# Learned estimates of DFT results (not first-principles results)

MgIn2RuO6 (C222, No. 21) by ML-r2SCAN -> shear sound velocity 3.35 km s⁻¹
Ti4Mn2N (Fd-3m, No. 227) by ML-r2SCAN -> shear sound velocity 4.04 km s⁻¹
YScSi (P4/nmm, No. 129) by ML-r2SCAN -> shear sound velocity 3.71 km s⁻¹
TiS (titanium monosulphide) (P4/nmm, No. 129) by ML-r2SCAN -> shear sound velocity 3.89 km s⁻¹
Ti3AlH (Pm-3m, No. 221) by ML-r2SCAN -> shear sound velocity 3.83 km s⁻¹
CaTi2Nb2O6 (P4/mmm) by ML-r2SCAN+U -> shear sound velocity 4.33 km s⁻¹
SrEr2S4 (Pnma, No. 62) by ML-r2SCAN -> shear sound velocity 2.60 km s⁻¹
CaLa4Pd5 (P4/mmm) by ML-r2SCAN -> shear sound velocity 1.60 km s⁻¹
Ti4ZnSnC2 (P-6m2, No. 187) by ML-r2SCAN -> shear sound velocity 4.07 km s⁻¹
ThCr4Al8 (I4/mmm) by ML-r2SCAN -> shear sound velocity 4.07 km s⁻¹
Sr4Ga6Co2Sn9Rh3 (C2/m, No. 12) by ML-r2SCAN -> shear sound velocity 2.30 km s⁻¹
Sr6Si2Sn (R3, No. 146) by ML-r2SCAN -> shear sound velocity 2.20 km s⁻¹
Nb5B4Pd (P4/mmm, No. 123) by ML-r2SCAN -> shear sound velocity 3.78 km s⁻¹
Rb3SiPSe7 (P-1, No. 2) by ML-r2SCAN+rVV10 -> shear sound velocity 1.44 km s⁻¹
Hf3CoRhMgAl3 (P-6, No. 174) by ML-r2SCAN -> shear sound velocity 2.89 km s⁻¹
LaVB5Rh2C (I4/mmm, No. 139) by ML-r2SCAN -> shear sound velocity 3.93 km s⁻¹
KHS2O7 (potassium hydrogen pyrosulfate) (P21/c, No. 14) by ML-r2SCAN -> shear sound velocity 1.90 km s⁻¹
Mg5YTe6 (Pmm2) by ML-r2SCAN+rVV10 -> shear sound velocity 1.93 km s⁻¹
Nb8NiGa2 (C2/m, No. 12) by ML-r2SCAN -> shear sound velocity 2.57 km s⁻¹
Cr2SnF8 (C2/m, No. 12) by ML-r2SCAN+U -> shear sound velocity 2.21 km s⁻¹
Li2RhPt3Sn4 (P-4m2, No. 115) by ML-r2SCAN -> shear sound velocity 1.45 km s⁻¹
La2CaPd4Ge3 (P-4m2, No. 115) by ML-r2SCAN -> shear sound velocity 1.75 km s⁻¹
CVO3 (R-3m, No. 166) by ML-r2SCAN+U -> shear sound velocity 3.90 km s⁻¹
Hf2IrGe (P21/m) by ML-r2SCAN -> shear sound velocity 2.20 km s⁻¹
TaVGa2Ge2 (C2/m) by ML-r2SCAN -> shear sound velocity 3.14 km s⁻¹
Fe10P12Rh5 (Cmcm) by ML-r2SCAN -> shear sound velocity 3.39 km s⁻¹
K4Na3Tl2Rh3F18 (P212121, No. 19) by ML-r2SCAN -> shear sound velocity 1.89 km s⁻¹
Ca5Sm2Sc3Ag5Se15 (R3m, No. 160) by ML-r2SCAN -> shear sound velocity 2.07 km s⁻¹
Co5NiO8 (R-3m, No. 166) by ML-r2SCAN+U -> shear sound velocity 3.69 km s⁻¹
AuWMn4 (F-43m) by ML-r2SCAN -> shear sound velocity 2.69 km s⁻¹
AlRhGeO (P4/nmm) by ML-r2SCAN -> shear sound velocity 2.26 km s⁻¹
Ti2MnHfZn2Al2 (P-4m2, No. 115) by ML-r2SCAN -> shear sound velocity 3.04 km s⁻¹